# Machine-learning estimates (not simulated directly)

Mn2FeO4 (P-62m), (11-20) surface by ML-r2SCAN meta-GGA => E_vac − EF 4.5 eV
(130)-oriented La5 Te4 Zn1 surface (I4/m, tetragonal) by ML-r²SCAN+rVV10 => E_vac − EF 3.0 eV
Y4Sb3Te (Cmmm), (201) surface by ML-r2SCAN meta-GGA => E_vac − EF 3.5 eV
Fe6Sn2C (P-3m1), (10-10) surface by ML-r2SCAN meta-GGA => E_vac − EF 4.5 eV